Approximate values from a learned model for materials that may not exist (not calculations):

Calculations on Sr5Sc4P8Os2O38 [P-1] with ML-r²SCAN yield a F$_{vib}$(50 K) of 84.9 meV/atom.

Calculations on Sr4Al6O12Se [I-43m] with ML-r²SCAN yield a F$_{vib}$(50 K) of 74.3 meV/atom.

Calculations on WO$_{5}$P [#15] with ML-r²SCAN yield a F$_{vib}$(50 K) of 89.9 meV/atom.

With ML-r2SCAN+rVV10, we obtain for RuLaSi [#129] a F$_{vib}$(50 K) of 34.6 meV/atom.

Calculations on Sr$_{2}$SiSe$_{4}$ [#11] with ML-r2SCAN+rVV10 yield a F$_{vib}$(50 K) of 27.7 meV/atom.

Calculations on Ac2TiO5 [Pnma] with ML-r²SCAN yield a F$_{vib}$(50 K) of 56.2 meV/atom.

With ML-r²SCAN, we obtain for Hg$_{2}$Li$_{2}$K$_{9}$As$_{5}$O$_{17}$ [#108] a F$_{vib}$(50 K) of 54.9 meV/atom.

With ML-r2SCAN+rVV10, we obtain for BaV2O2F8 [P-1] a F$_{vib}$(50 K) of 61.5 meV/atom.

Calculations on Bi$_{3}$Y$_{5}$O$_{12}$ [#229] with ML-r2SCAN+U yield a F$_{vib}$(50 K) of 52.6 meV/atom.

Calculations on Zn9Ga2Al [P4/mmm] with ML-r²SCAN yield a F$_{vib}$(50 K) of 23.1 meV/atom.

With ML-r²SCAN, we obtain for KRb3As2H2F12 [P1] a F$_{vib}$(50 K) of 61.8 meV/atom.

With ML-r²SCAN, we obtain for SrZrTi2O7 [C2] a F$_{vib}$(50 K) of 66.9 meV/atom.

With ML-r²SCAN, we obtain for tricalcium silicate [#160] a F$_{vib}$(50 K) of 70.9 meV/atom.

With ML-r²SCAN, we obtain for MgBa$_{2}$F$_{6}$ [#71] a F$_{vib}$(50 K) of 41.1 meV/atom.

Calculations on LaYbGe [I41md] with ML-r²SCAN yield a F$_{vib}$(50 K) of 16.5 meV/atom.

Calculations on HfLi$_{2}$As$_{2}$ [#164] with ML-r²SCAN yield a F$_{vib}$(50 K) of 39.8 meV/atom.

Calculations on AuGaY$_{14}$O$_{23}$ [#84] with ML-r²SCAN yield a F$_{vib}$(50 K) of 58.6 meV/atom.

With ML-r2SCAN+rVV10, we obtain for Sm$_{7}$Rb$_{8}$AsS$_{16}$ [#4] a F$_{vib}$(50 K) of 27.5 meV/atom.

Calculations on Zn$_{5}$CaSi$_{9}$AsP$_{7}$ [#2] with ML-r²SCAN yield a F$_{vib}$(50 K) of 48.9 meV/atom.

With ML-r²SCAN, we obtain for WYN$_{3}$ [#161] a F$_{vib}$(50 K) of 68.7 meV/atom.

With ML-r²SCAN, we obtain for GaAg [P4/nmm] a F$_{vib}$(50 K) of 19.5 meV/atom.

Calculations on CoIn$_{2}$BaGeSeS$_{6}$ [#9] with ML-r²SCAN yield a F$_{vib}$(50 K) of 33.6 meV/atom.

With ML-r2SCAN+rVV10, we obtain for Sr$_{2}$Ba$_{4}$Te$_{3}$N$_{2}$ [#1] a F$_{vib}$(50 K) of 23.0 meV/atom.

With ML-r2SCAN+rVV10, we obtain for DyTlTe$_{2}$ [#166] a F$_{vib}$(50 K) of 13.0 meV/atom.